Estimates for ideal, clean interfaces

compound; functional; work of separation (WoS) [J m⁻²]
Im-3m W(100) on I4/mmm SrGa4(103); surrogate r²SCAN+rVV10; 3.34
MgF2(100)/Ba3P4(100) junction; surrogate r²SCAN+rVV10; 1.04